Estimated by a model fitted to DFT

Q: What does ML-predicted HSE06 give for substitutional La on the C site and Mn at a site normally held by C on neighbouring sites in diamond (remark: shallow levels aren't counted)?
A: The energy of the 0/-1 transition above the valence band top is 4.18 eV.

Q: What does ML-predicted HSE06 give for P on the Ga sublattice paired with substitutional Li on the Ga site at nearest-neighbour distance in wurtzite GaN (remark: shallow levels aren't counted)?
A: The thermodynamic charge transition level (+1/0) from the valence band is 0.52 eV.

Task: estimate the ML-HSE06 result for Mo in place of one B atom paired with a missing B atom in zinc-blende BN (remark: shallow levels aren't counted).
Answer: -2/-3 thermodynamic level (from VBM) 5.72 eV

Task: estimate the ML-HSE06 result for substitutional Si on the La site and a single Be atom replacing La on neighbouring sites in hexagonal La2O3 (space group P-3m1) (remark: shallow levels aren't counted).
Answer: ε(+2/0) − E_V 1.12 eV

Q: What does ML-estimated HSE06 give for substitutional As on the C site immediately neighbouring the As_C substitutional defect in 4H-SiC (remark: shallow levels aren't counted)?
A: The energy of the +2/0 transition above the valence band top is 3.04 eV.

Q: What does estimated HSE06 give for In substituting for Ga next to Li replacing a Ga atom in β-Ga2O3 (remark: shallow levels aren't counted)?
A: The ε(+1/0) referenced to the valence band edge is 1.05 eV.

Q: What does ML-HSE06 give for a Ti atom occupying an Al site paired with a Cr atom at an interstitial site in w-AlN (remark: shallow levels aren't counted)?
A: The position of the +4/+3 level above the VBM is 0.03 eV.

Task: estimate the surrogate HSE06 result for one O atom in an interstitial position and the Te_O substitutional defect on neighbouring sites in monoclinic ZrO2 (remark: shallow levels aren't counted).
Answer: transition level above valence band (+2/0) 2.2 eV

Q: What does ML-HSE06 give for a single Se atom replacing As directly beside substitutional Zr on the Ga site in zinc-blende GaAs (remark: shallow levels aren't counted)?
A: The position of the +2/0 level above the VBM is 1.1 eV.

Task: estimate the ML-HSE06 result for an extra, interstitial K atom beside a Ba_Hf substitution in monoclinic HfO2 (remark: shallow levels aren't counted).
Answer: position of the +1/-1 level above the VBM 1.39 eV

Task: estimate the ML-estimated HSE06 result for Hf on W's site next to interstitial O in 2H-WSe2 (remark: shallow levels aren't counted).
Answer: 0/-1 level relative to the VBM 0.35 eV

Q: What does surrogate HSE06 give for the 1NN complex of a single Cl interstitial with the Cd-on-Al substitution in sapphire (Al2O3) (remark: shallow levels aren't counted)?
A: The transition level above valence band (-1/-2) is 4.85 eV.

Task: estimate the surrogate HSE06 result for Si occupying one Ti site and B at a site normally held by Ti side by side in tetragonal SrTiO3 (remark: shallow levels aren't counted).
Answer: +1/0 ionization level above the VBM 0.6 eV

Task: estimate the ML-HSE06 result for a single Be atom replacing Hf as a nearest neighbour of a single P atom replacing O in HfZrO4 (space group Pc) (an ordered alloy) (remark: shallow levels aren't counted).
Answer: transition level above valence band (+5/+3) 1.57 eV

Task: estimate the ML-predicted HSE06 result for the Nb_Ti-Si_Ti pair in rutile TiO2 (space group P42/mnm) (remark: shallow levels aren't counted).
Answer: location of ε(+2/+1) above the valence band edge 0.3 eV

Q: What does ML-estimated HSE06 give for Br occupying one O site and Ba at a site normally held by Zr side by side in ZrSiO4 (space group I41/amd) (remark: shallow levels aren't counted)?
A: The thermodynamic charge transition level (+3/+1) from the valence band is 0.27 eV.